# Estimates from a network trained on simulations for materials that may not exist (not first-principles results)

Calculations on amorphous Sb54Al28Hf18 oxide with ML-r²SCAN+rVV10 (remark: a learned potential made the glass) yield a Young's modulus of 116 GPa.

Calculations on CsLi(NH$_2$)$_2$ (P6$_2$22, hexagonal) with ML-DFT (r2SCAN) (remark: without LO-TO splitting) yield a highest Γ-point phonon frequency of 3403 cm-1.

With ML-DFT (r2SCAN), we obtain for the ScAg$_4$/SiGe(110) interface a specific interfacial energy of 0.4 J m-2.

With ML-r²SCAN with HSE06 band edges, we obtain for a molybdenum antisite on the aluminum site (Mo$_\text{Al}$) in orthorhombic aluminium molybdate (at the chemical potential limit most favorable to the defect) (remark: further charges may be stable) a formation energy ΔE$_f$ with the Fermi level at the center of the bandgap of 0.6 eV.

With ML-HSE06 + SOC, we obtain for the Ga$_{0.5}$In$_{0.5}$Sb–Al$_{0.9375}$Ga$_{0.0625}$As$_{0.4375}$Sb$_{0.5625}$ heterointerface, strained to GaAs$_{0.6875}$Sb$_{0.3125}$ (001) (remark: this method failed a lab check) a barrier height for holes going from In$_{0.5}$Ga$_{0.5}$Sb to Al$_{0.9375}$Ga$_{0.0625}$As$_{0.4375}$Sb$_{0.5625}$ of 1.0 eV.

Calculations on amorphous Si-Mo-O-H (31 at.% Mo, 7 at.% O and 5 at.% H, balance Si, 2.392 g/cm3) with ML-r²SCAN+rVV10 (remark: a learned potential made the glass) yield a ΔE$_{form}$ of -0.1 eV/atom.

With ML-DFT (r2SCAN), we obtain for SiO$_2$/HfO$_2$ (amorphous, oxide dipole layer with Po/Ba = 75/25) (remark: a learned potential made the glass; this method failed a lab check; the HfO2 is largely crystalline) a threshold voltage shift ΔV$_{th}$ of -1.05 V.

Calculations on NaBC$_6$Cl$_3$F$_5$ (001) (P2$_1$, monoclinic) (from the bulk band edges) with ML-r²SCAN+rVV10 yield an ionization potential of 6.9 eV.

With ML-r²SCAN+U, we obtain for NbVO$_4$ (I4$_1$md, tetragonal) a m$_e$* of 2.5 m_0.

Calculations on cubic HfC(100) deposited on cubic SrN$_2$O$_6$(111) with ML-r²SCAN+rVV10 with HSE06 band edges (remark: this method failed a lab check) yield an electron Schottky barrier of 0.7 eV.

With ML-hybrid DFT (HSE06), we obtain for a strontium antisite on the magnesium site (Sr$_\text{Mg}$) in Sr$_2$MgTeO$_6$ (I4/m, tetragonal) (remark: further charges may be stable) an E(+1/0) - E$_{VBM}$ of 0.6 eV.

With ML-r²SCAN+rVV10 with HSE06 band edges, we obtain for tetragonal TaP(101) deposited on cubic Mg$_2$Sn(110) (remark: this method failed a lab check) an electron Schottky barrier of 0.1 eV.

With ML-DFT (r2SCAN), we obtain for CaLaZnGaAg (Pnma, orthorhombic) an incompressibility of 52 GPa.

Calculations on substitutional niobium on the molybdenum site (Nb$_\text{Mo}$) in CaMoO$_4$ (calcium molybdenum oxide) (I4$_1$/a, tetragonal) with ML-DD-RSH-CAM (remark: further charges may be stable) yield an acceptor ionization energy (0/−1) of 2.5 eV.

Calculations on amorphous aluminum tin magnesium oxide (Al$_{0.47}$Sn$_{0.34}$Mg$_{0.19}$O$_{1.575}$) with ML-r²SCAN+rVV10 (remark: a learned potential made the glass) yield a Young's modulus of 143 GPa.

With ML-DFT (r2SCAN), we obtain for a neutral zinc monovacancy (V$_\text{Zn}$) in HgZn$_2$Be$_2$S$_5$ (Cmc2$_1$, orthorhombic) (Zn-rich chemical potentials) an E$_f$ of 4.1 eV.

With ML-r²SCANh, we obtain for BaPb$_7$Zr$_7$TcO$_{24}$ (R3, rhombohedral) a static dielectric constant κ of 50.

Calculations on the Al$_{0.4375}$In$_{0.5625}$As–In$_{0.125}$Al$_{0.5625}$Ga$_{0.3125}$As$_{0.375}$Sb$_{0.625}$ heterointerface, strained to InP (001) with ML-HSE06 + SOC (remark: this method failed a lab check) yield a barrier height for holes going from In$_{0.5625}$Al$_{0.4375}$As to In$_{0.125}$Al$_{0.5625}$Ga$_{0.3125}$As$_{0.375}$Sb$_{0.625}$ of -0.6 eV.

Calculations on Sc$_2$SbTe$_5$ (P1, triclinic) (300 K) with ML-DFT (r2SCAN) yield a lattice thermal conductivity κ$_{pure}$ of isotopically pure material of 1.3 W/(m·K).

With ML-r²SCAN+rVV10, we obtain for 1L-antimonene supported on Au(100) an unrelaxed work of adhesion of 1.1 J m-2.

Calculations on Cr3Ga on amorphous Al2O3 with ML-DFT (r2SCAN) (remark: a learned potential made the glass) yield an unrelaxed W$_{sep}$ of 1.1 J m-2.

With ML-r²SCAN with HSE06 band edges, we obtain for substitutional cesium on the calcium site (Cs$_\text{Ca}$) in Na$_2$Ca$_{15}$Ge$_6$N$_{24}$ (P4/nmm, tetragonal) (remark: further charges may be stable) an acceptor ionization energy (0/−1) of 0.6 eV.

With ML-DFT (r2SCAN), we obtain for a dilute solid solution of magnesium in fcc platinum an impurity solution energy relative to its pure element of -2.6 eV.

With ML-r²SCAN with HSE06 band edges, we obtain for substitutional strontium on the copper site (Sr$_\text{Cu}$) in Cu$_2$ZnSiTe$_2$S$_2$ (C2, monoclinic) (at the chemical potential limit most favorable to the defect) (remark: further charges may be stable) a formation energy ΔE$_f$ with the Fermi level at the center of the bandgap of 2.5 eV.

With ML-PBEsol + SOC, we obtain for CuAu5 (C2/m) a room-temperature resistivity of 4.6 μΩ·cm.

Calculations on substitutional iodine on the selenium site (I$_\text{Se}$) in Sr$_{14}$Al$_2$Se$_5$S$_9$ (P-6c2, hexagonal) with ML-hybrid DFT (HSE06) (remark: further charges may be stable) yield an E(+1/0) - E$_{VBM}$ of 1.4 eV.

Calculations on NaLi$_2$Br$_3$ (P1, triclinic) with ML-DFT (r2SCAN) yield an incompressibility of 18 GPa.

With ML-r²SCAN+rVV10, we obtain for hexagonal Mg(0001) on a cubic PbTe(100) substrate (remark: this method failed a lab check) a work of separation per unit area of 0.6 J m-2.

Calculations on KNbO3/NaTa0.5Sb0.5O3 on KTaO3(001) with an ML model of a dielectric-dependent hybrid + SOC (remark: this method failed a lab check) yield a barrier height for holes going from KNbO$_3$ to NaTa$_{0.5}$Sb$_{0.5}$O$_3$ of 0.5 eV.

Calculations on La$_{12}$Ga$_6$N (R-3, rhombohedral) with ML-DFT (r2SCAN) yield a formation energy of -0.6 eV/atom.

Calculations on Y$_5$Al$_2$Sb (100) (Cmcm, orthorhombic) with ML-r²SCAN+rVV10 yield a vacuum work function of 3.4 eV.

Calculations on CsV$_3$Ni$_3$AgO$_{12}$ (C2, monoclinic) with ML-r²SCAN+U (remark: without LO-TO splitting) yield a highest Γ-point phonon frequency of 898 cm-1.